Estimated by a model fitted to DFT

According to ML-estimated r2SCAN+rVV10, rhombohedral Bi2Te2Se(0001) on cubic MgAl2O4(111) has a work of separation W_sep of 0.94 J m-2.

At the ML-estimated r2SCAN+rVV10 level, Pm-3m NbIr3(110) on I4/mmm TiGa3(112) shows a work of separation W_sep of 4.52 J m-2.